Surrogate-model predictions

Q: What does estimated r²SCAN+rVV10 give for Fm-3m Ca(110)/P63/mmc CuScO2(11-22) (remark: this method failed a lab check: work of separation)?
A: The work of interfacial separation is 2.26 J m⁻².

Task: estimate the estimated r²SCAN+rVV10 result for R-3m RbTmO2(0001)/Fm-3m SrF2(110).
Answer: work of interfacial separation 0.26 J m⁻²

Task: estimate the estimated r²SCAN+rVV10 result for P6/mmm NbAu2(10-10)/I4/mmm Ba2ZnN2(110) (remark: this method failed a lab check: work of separation).
Answer: work of interfacial separation 2.8 J m⁻²

Task: estimate the estimated r²SCAN+rVV10 result for Pm-3m LaCd(110)/Fddd Ag2SO4(011) (remark: this method failed a lab check: work of separation).
Answer: work of interfacial separation 2.64 J m⁻²

Task: estimate the estimated r²SCAN+rVV10 result for Fd-3m MgCu2(110)/Pm-3m CsBr(110) (remark: this method failed a lab check: work of separation).
Answer: work of interfacial separation 0.51 J m⁻²

Task: estimate the estimated r²SCAN+rVV10 result for P42/nmc HfO2(101)/R-3m NiCl2(0001).
Answer: work of interfacial separation 0.35 J m⁻²

Q: What does estimated r²SCAN+rVV10 give for Fm-3m TbAs(100)/F-43m CdTe(100) (remark: this method failed a lab check: work of separation)?
A: The work of interfacial separation is 0.56 J m⁻².

Task: estimate the estimated r²SCAN+rVV10 result for P63/mmc Tc(10-11)/C2/c Al2Ge2O7(11-1) (remark: this method failed a lab check: work of separation).
Answer: work of interfacial separation 1.2 J m⁻²

Q: What does estimated r²SCAN+rVV10 give for Fm-3m Al(110)/Ibam Na3AgO2(011) (remark: this method failed a lab check: work of separation)?
A: The work of interfacial separation is 1.31 J m⁻².

Task: estimate the estimated r²SCAN+rVV10 result for P-3m1 PtS2(0001) on F-43m BP(110).
Answer: work of interfacial separation 0.3 J m⁻²

Q: What does estimated r²SCAN+rVV10 give for Pnma Ni2Si(100)/P-62m TaN(10-10)?
A: The work of interfacial separation is 3.91 J m⁻².

Q: What does estimated r²SCAN+rVV10 give for Cmc21 Mg2PN3(100) on R-3m MgB9N(0001)?
A: The work of interfacial separation is 1.44 J m⁻².

Q: What does estimated r²SCAN+rVV10 give for Pm-3m ThRh3(110)/Pm-3n V3Sb(110)?
A: The work of interfacial separation is 6.21 J m⁻².

Q: What does estimated r²SCAN+rVV10 give for Cmcm YGe(010)/Pnma MoGe2(001)?
A: The work of interfacial separation is 2.78 J m⁻².

Task: estimate the estimated r²SCAN+rVV10 result for P63/mmc Ti(0001) on F-43m TiNiSn(110) (remark: this method failed a lab check: work of separation).
Answer: work of interfacial separation 3.92 J m⁻²

Task: estimate the estimated r²SCAN+rVV10 result for I4/mmm K2HgO2(001)/P4/nmm CaHI(001).
Answer: work of interfacial separation 0.18 J m⁻²